# ML estimates for materials that may not exist (not simulated directly)

Q: What does ML-r2SCAN give for CaRhPtSn2 [P4/nmm]?
A: The atomisation energy per atom is 4.7 eV atom⁻¹.

Q: What does ML-r2SCAN+rVV10 give for SiH [P3̄m1] (at 300 K)?
A: The thermal diffusivity of the lattice is 9 mm²/s.

Q: What does ML-r2SCAN give for Sr₃La₃ZnPd₉Rh₈ [Cmmm]?
A: The atomisation energy per atom is 4.7 eV atom⁻¹.

Task: estimate the ML-r2SCAN result for SrPbGaTaO₆ [R3].
Answer: tensile modulus 194 GPa

Task: estimate the ML-r2SCAN result for Sr6Al11Pd4Au [P63/mmc].
Answer: Fermi-level density of states 0.36 per eV per atom

Task: estimate the ML-r2SCAN result for a (010)-oriented BaAg₂CuP₂O₈ surface [P1̄].
Answer: estimated E_gap at the surface 0.9 eV

Q: What does ML-r2SCAN give for BaCu3Pt4O12 [Im-3]?
A: The magnetic moment per atom is 0.01 μ_B/atom.

Task: estimate the ML-r2SCAN result for MgPd₁₄In [P4/mmm].
Answer: root-mean-square Fermi velocity 3.2 ×10⁵ m/s

Q: What does ML-r2SCAN give for Sc₂Sr₃Si₅ [Cmc2₁]?
A: The crystal density is 3.4 g/cc.

Task: estimate the ML-r2SCAN result for Ca6Y2Si9Pd3Au12 [Cmm2].
Answer: interband ε2 at 2 eV 12

Q: What does ML-r2SCAN give for Ti₂MoPtN [P4/mmm]?
A: The interband ε2 at 3 eV is 17.

Q: What does ML-r2SCAN+rVV10 give for the (112) surface of AgGaSe2 [I-42d]?
A: The estimated E_gap at the surface is 0.8 eV.

Task: estimate the ML-GW (G0W0 from r2SCAN) result for Ca₂TaN₃ [C2/c].
Answer: estimated band gap with SOC 3.2 eV

Task: estimate the ML-r2SCAN result for Hf₂(OH)₂BrCl [P1̄].
Answer: average volume per atom 16 Å^3/atom

Q: What does ML-r2SCAN+U give for Sc₄Cu₂Ni₂O₉ [P1̄]?
A: The maximum local magnetic moment is 1.7 Bohr magnetons.

Task: estimate the ML-r2SCAN result for La₃CoGa₃Ge₂ [P6̄2m].
Answer: wavelength at the reflectance minimum 557 nm

Q: What does ML-r2SCAN+rVV10 give for amorphous Ta-doped SiO₂ (16 cation % Ta) (remark: a learned potential made the glass)?
A: The ⟨CN_cation⟩ is 4.2.

Task: estimate the ML-r2SCAN+rVV10 result for Ho2ZnPo4 [P-4m2].
Answer: resistivity–mean free path product (ρλ) 363 ×10⁻¹⁶ Ω m²

Q: What does ML-r2SCAN give for TcHfPdZn [P3̄m1]?
A: The colour parameter L* is 78.

Q: What does ML-r2SCAN+rVV10 give for AgInSiTe₄ [I4̄] (at 300 K)?
A: The coherence contribution to lattice thermal conductivity in percent is 2.

Q: What does ML-r2SCAN give for CaNi₆Au₆ [Immm]?
A: The interband ε2 at 3 eV is 11.

Q: What does ML-r2SCAN and r2SCAN+rVV10 give for RbLiBi₂S₄ [P3₂]?
A: The ionic contribution to the dielectric constant is 23.

Task: estimate the ML-r2SCAN result for Hf₂Pd₃Zn [P4/mmm].
Answer: interband ε2 at 1 eV 29

Task: estimate the ML-r2SCAN+rVV10 result for Ba₂Ag₄Bi₃F₂ [I4/mmm].
Answer: interband ε2 at 0.5 eV 15

Task: estimate the ML-r2SCAN result for Sc₂FeGa₄Si₂ [P3̄m1].
Answer: magnetic ordering temperature in the mean-field approximation 449 K

Q: What does ML-r2SCAN+rVV10 and r2SCAN give for Mg₃Al₂S₆ [R3]?
A: The highest figure of merit for piezoelectric energy harvesting is 1.6 GPa.

Task: estimate the ML-r2SCAN result for YNb₃Se₆ [P6₃/mcm] (at 300 K).
Answer: phonon thermal conductivity 8 W m-1 K-1

Task: estimate the ML-r2SCAN result for Ti₃Co₂Zn₃ [P6̄2m].
Answer: minimum plasma frequency 2.6 eV

Q: What does ML-r2SCAN and r2SCAN+rVV10 give for Bi₂Sb₂Te₃O₃ [R3m]?
A: The electronic polarizability volume is 46 Å³ per formula unit.

Q: What does ML-r2SCAN+U and HSE06 give for Mo₂MgBaO₆ [R3]?
A: The (k_t²)_max is 0.7 %.

Q: What does ML-r2SCAN+rVV10 give for Pt₃TaS₈ [C2/m]?
A: The minimum unscreened ħω_p over polarizations is 0.9 eV.

Q: What does ML-r2SCAN give for Ru₇RhPt₂ [R3m]?
A: The elastic stiffness constant C44 is 153 GPa.